{"formula": "WAuF6", "sg": "P2_1/c, #14", "xc": "ML-r2SCAN", "predicted gap slope with log volume [eV]": 0.20}
{"formula": "P10H6Cl2N2S2", "sg": "P-1", "xc": "ML-r²SCAN+rVV10", "predicted gap slope with log volume [eV]": 1.96}
{"formula": "RhMg2GdSe6", "sg": "R3, #146", "xc": "ML-r2SCAN", "predicted gap slope with log volume [eV]": 0.36}
{"formula": "NaErCl4", "sg": "P2/c", "xc": "ML-r²SCAN+rVV10", "remark": "4f levels left out", "predicted gap slope with log volume [eV]": 1.67}
{"formula": "SrZr2O5", "sg": "Cmcm, #63", "xc": "ML-r²SCAN+U", "predicted gap slope with log volume [eV]": -0.56}
{"formula": "lutetium niobate (LuNbO4)", "sg": "C2/c, #15", "xc": "ML-r2SCAN", "predicted gap slope with log volume [eV]": 1.19}
{"formula": "In2CoScO6", "sg": "P2_1/c, #14", "xc": "ML-r²SCAN+U", "predicted gap slope with log volume [eV]": -2.69}
{"formula": "Na2Mo(IO3)6", "sg": "R-3, #148", "xc": "ML-r2SCAN", "predicted gap slope with log volume [eV]": 0.52}
{"formula": "ordered CaTe0.8S0.2", "sg": "Immm, #71", "xc": "ML-r²SCAN+rVV10", "predicted gap slope with log volume [eV]": 2.87}
{"formula": "SnMnV2O8", "sg": "P-3", "xc": "ML-r²SCAN+U", "predicted gap slope with log volume [eV]": 2.43}
{"formula": "NaMgScF6", "sg": "Pnma, #62", "xc": "ML-r2SCAN", "predicted gap slope with log volume [eV]": -2.02}
{"formula": "BeCd2As2", "sg": "P-3m1, #164", "xc": "ML-r2SCAN", "predicted gap slope with log volume [eV]": -1.24}
{"formula": "Li(NH3)Br", "sg": "Cmc21", "xc": "ML-r²SCAN+rVV10", "predicted gap slope with log volume [eV]": -2.47}
{"formula": "Ba6AlIn4Sn2Ir3O24", "sg": "P-1", "xc": "ML-r²SCAN+U", "predicted gap slope with log volume [eV]": 0.15}
{"formula": "MgFeYO4", "sg": "Imma, #74", "xc": "ML-r²SCAN+U", "predicted gap slope with log volume [eV]": 0.10}
{"formula": "RbMoF6", "sg": "Immm", "xc": "ML-r²SCAN+U", "predicted gap slope with log volume [eV]": 0.16}
{"formula": "La2ThS5", "sg": "Pnma", "xc": "ML-r2SCAN", "predicted gap slope with log volume [eV]": 1.67}
{"formula": "Sc8V7SiO24", "sg": "I-4, #82", "xc": "ML-r²SCAN+U", "predicted gap slope with log volume [eV]": 0.89}
{"formula": "PtCrSbO6", "sg": "P4_2nm, #102", "xc": "ML-r²SCAN+U", "predicted gap slope with log volume [eV]": -4.12}
{"formula": "Ca3Mg3Cr2O12", "sg": "P1, #1", "xc": "ML-r²SCAN+U", "predicted gap slope with log volume [eV]": 0.63}
{"formula": "LiGd4CuO8", "sg": "Cmmm", "xc": "ML-r2SCAN", "predicted gap slope with log volume [eV]": -0.50}
{"formula": "SrCa9Ga3FeB6N12", "sg": "P2/m, #10", "xc": "ML-r2SCAN", "predicted gap slope with log volume [eV]": -0.14}
{"formula": "C2H14Rb2N2O10P2", "sg": "P1, #1", "xc": "ML-r²SCAN+U+rVV10", "predicted gap slope with log volume [eV]": -4.06}
{"formula": "Rb2HfO3(SeO3)", "sg": "Pnma, #62", "xc": "ML-r2SCAN", "predicted gap slope with log volume [eV]": -0.90}